Estimates, from a fitted model

# ML-estimated formation enthalpy [eV per atom]; ML-estimated heat conductivity [W/(m K)]; ML-estimated atomic volume [Å³]; ML-estimated melting temperature T_m [kelvin]; ML-estimated bulk modulus [GPa]
CoI3 | -0.26 1.08 33.9 564 14
AlCa3ClSe4 | -1.99 1.10 25.4 1483 41
Ta2O | -1.38 17.4 13.70 2598 270
Sr9As38 | -0.51 1.12 25.6 959 30
Sr0.8Pr0.2Ge2 | -0.54 7.9 24.1 1325 53
BiS0.76Se0.24I | -0.39 0.62 30.4 802 24
Mn3Al2(TiO4)3 | -2.99 3.14 10.56 1795 170
monoclinic MoS4 (P21/c, No. 14) | -0.47 4.91 22.9 725 17
Cs2Ni | 0.10 1.99 47.5 526 9
K3CuH2N3O11 | -0.97 1.43 13.46 603 22
LaIrO3 | -2.32 5.4 12.59 2020 180
YRu2 | -0.26 13.8 17.71 2009 170
Ga21Pd8 | -0.43 33.9 16.67 806 100
BiSF | -1.30 1.26 20.1 936 47
TeBiC | 0.40 2.48 25.4 827 29
MnN4 | 0.39 6.5 12.94 713 44
RhPd3 | 0.04 70 14.47 1749 200
monoclinic K2SeH2O5 (P21, No. 4) | -1.43 1.11 14.66 652 22
orthorhombic Zr3O4 (Pnma, No. 62) | -3.23 8.3 12.17 2278 190
rhombohedral BaCuO2 (R-3m, No. 166) | -1.86 2.68 16.11 1632 90
K4Br3Cl | -2.10 2.91 34.8 982 16
Ba3Ag6As4 | -0.59 0.79 24.0 1294 55
ScAl2Ca2H13 | -0.37 3.95 9.46 955 52
Gd2Se4O11 | -1.86 1.69 14.58 1033 45